Formula; Symmetry; System; Theory; Result
GaRhNiO4; P4_122, #91; at 300 kelvin; ML-r²SCAN+U; isotopically pure κph 43 W m⁻¹ K⁻¹
In3Y14S3N11O6; C2/m, #12; at 300 kelvin; ML-r²SCAN; isotopically pure κph 6.8 W m⁻¹ K⁻¹
CuPb2Cs3F9; P1, #1; -; ML-r²SCAN; isotopically pure average lattice thermal conductivity at 300 K (r2SCAN, BTE) 0.54 W m⁻¹ K⁻¹
Al2CaBa2P4; C2/m, #12; at 300 kelvin; ML-r²SCAN+rVV10; isotopically pure κph 3.9 W m⁻¹ K⁻¹
MnKCl3; R-3m, #166; at 300 kelvin; ML-r²SCAN+U+rVV10; isotopically pure κph 0.79 W m⁻¹ K⁻¹
OsBa2O6; Fm-3m, #225; at 300 kelvin; ML-r²SCAN; isotopically pure κph 2.88 W m⁻¹ K⁻¹
Ba2Cd6Si3PtO15; Immm, #71; -; ML-r²SCAN; isotopically pure average lattice thermal conductivity at 300 K (r2SCAN, BTE) 1.38 W m⁻¹ K⁻¹
AlZnSbTe; Pmn2_1, #31; at 300 kelvin; ML-r²SCAN; isotopically pure κph 15.3 W m⁻¹ K⁻¹
Al2InAs3; I-4m2, #119; temperature: 300; ML-r²SCAN; isotopically pure average lattice thermal conductivity at 300 K (r2SCAN, BTE) 24.3 W m⁻¹ K⁻¹
Sc2PbS4; C2/m, #12; temperature: 300; ML-r²SCAN+rVV10; isotopically pure average lattice thermal conductivity at 300 K (r2SCAN, BTE) 1.78 W m⁻¹ K⁻¹
InLiSi2O6; C2/c, #15; at 300 kelvin; ML-r²SCAN; isotopically pure κph 7.3 W m⁻¹ K⁻¹
TaGaZn2N4; R-3, #148; at 300 kelvin; ML-r²SCAN; isotopically pure κph 19.4 W m⁻¹ K⁻¹
ErSc(BiO3)2; R-3; -; ML-r²SCAN; isotopically pure average lattice thermal conductivity at 300 K (r2SCAN, BTE) 2.20 W m⁻¹ K⁻¹
In2Sr2O5; C2/m, #12; at 300 kelvin; ML-r²SCAN; isotopically pure κph 5.1 W m⁻¹ K⁻¹
Cd4Si2Ag4SnTe11; P1, #1; at 300 kelvin; ML-r²SCAN; isotopically pure κph 0.51 W m⁻¹ K⁻¹
ReRbO4; I4_1/a, #88; at 300 kelvin; ML-r²SCAN; isotopically pure κph 0.81 W m⁻¹ K⁻¹
InCu2SiTe2S2; P2_1, #4; at 300 kelvin; ML-r²SCAN+rVV10; isotopically pure κph 2.52 W m⁻¹ K⁻¹
Bi2ZrRa4O9; R-3c, #167; at 300 kelvin; ML-r²SCAN; isotopically pure κph 1.42 W m⁻¹ K⁻¹
SnSmGe2PO10; P2_1/c, #14; at 300 kelvin; ML-r²SCAN; isotopically pure κph 4.5 W m⁻¹ K⁻¹
AgCoPtO4; Imma; -; ML-r²SCAN; isotopically pure average lattice thermal conductivity at 300 K (r2SCAN, BTE) 9.4 W m⁻¹ K⁻¹
KSb5S8; Pc, #7; temperature: 300; ML-r²SCAN+rVV10; isotopically pure average lattice thermal conductivity at 300 K (r2SCAN, BTE) 0.55 W m⁻¹ K⁻¹
Li6Cu2NiMo6O24; P1; at 300 K; ML-r²SCAN; isotopically pure κph 1.55 W m⁻¹ K⁻¹
NbAg3Se4; P-43m, #215; -; ML-r²SCAN+rVV10; isotopically pure average lattice thermal conductivity at 300 K (r2SCAN, BTE) 1.92 W m⁻¹ K⁻¹
ordered BeTe0.75Se0.25; P-4m2, #115; at 300 kelvin; ML-r²SCAN; isotopically pure κph 59 W m⁻¹ K⁻¹